Calculated results with some random noise added

* monoclinic HfO2, Si at a site normally held by Hf paired with the Ba-on-Hf substitution at nearest-neighbour distance: approximate HSE06 energy lowering upon pairing, Ba_Hf(-2) + Si_Hf(0) → Ba_Hf–Si_Hf(-2) 1.11 eV
* HfZrO4 [Pc], vacancy left by a missing O atom next to a single H interstitial, an ordered alloy: approximate HSE06 (-2/-3) level measured from the valence band maximum 5.17 eV
* 4H-SiC, vacancy on the C sublattice paired with the Ga-on-Si substitution at nearest-neighbour distance: approximate HSE06 binding energy for all-neutral constituents 2.66 eV
* α-quartz SiO2 [P3221], nearest-neighbour configuration of one Ga atom in place of a host Si atom and a single As atom replacing Si: approximate HSE06 binding energy (positive if they attract) (between neutral defects) 4.36 eV
* MgO, -1 state of substitutional Sc on the Mg sublattice diffusing with a Mg vacancy, rock-salt: approximate r2SCAN rate-limiting migration barrier (in all three dimensions) 2.69 eV
* wurtzite GaN, complex of Be substituting for Ga and As substituting for N at nearest-neighbour separation: approximate HSE06 (remark: As_N–Be_Ga(+4) can rearrange into a lower defect; As_N–Be_Ga(+4) has rearranged away from the named sites; As_N–Be_Ga(+4) may not be converged; As_N–Be_Ga can rearrange into a lower defect) ε(+4/+2) − E_V 0.14 eV
* hafnon, HfSiO4, titanium atom occupying a hafnium site beside substitutional aluminum on the silicon sublattice: approximate HSE06 ε(+1/0) measured down from the conduction band edge 7.03 eV
* alpha-Al2O3 [R-3c], C on the Al sublattice next to Y at a site normally held by Al: approximate HSE06 (remark: C_Al–Y_Al(-3) can rearrange into a lower defect; C_Al–Y_Al(-3) is lower with its parts further apart; C_Al–Y_Al(-3) has rearranged away from the named sites; C_Al–Y_Al(-4) has rearranged away from the named sites; the host may rearrange around C_Al–Y_Al(-4)) -3/-4 thermodynamic level (from VBM) 5.85 eV
* monoclinic ZrO2 [P21/c], N_O-V_O pair: approximate HSE06 binding energy (positive if they attract) (between neutral defects) 2.88 eV
* β-Si3N4 [P63/m], carbon atom occupying a nitrogen site next to an oxygen atom at an interstitial site: approximate HSE06 E_C − ε(+2/+1) 5.78 eV
* Ta, Ge_Ta with a neighbouring V_Ta, bcc: approximate r2SCAN kinetic barrier to long-range diffusion (in all three dimensions) 1.38 eV
* β-Ga2O3, Fe_Ga substitution next to hafnium on the gallium site: approximate HSE06 transition level below conduction band (+1/0) 1.3 eV
* anatase TiO2, Sn_Ti–V_Ti complex in the -4 charge state: approximate HSE06 (remark: The r2SCAN search in 96 sites also met a path whose top is at only about 2.1 eV) energy barrier for diffusion (excluding formation) (in all three dimensions) 2.45 eV
* diamond-cubic Ge, N_Ge substitution: approximate HSE06 position of the +1/0 level above the VBM 0.32 eV
* crystalline InGaZnO4, with Ga and Zn ordered in rows, Al on Ga's site next to Sn on In's site: approximate HSE06 neutral complex dissociation energy 0.24 eV
* wurtzite AlN, Ga substituting for Al adjacent to an interstitial H atom: approximate HSE06 complex binding energy, Ga_Al(0) + H_i(-1) → Ga_Al–H_i(-1) 0.28 eV
* c-Si, nearest-neighbour configuration of a single B atom replacing Si and interstitial Si: approximate HSE06 +1/-1 ionization level above the VBM 0.49 eV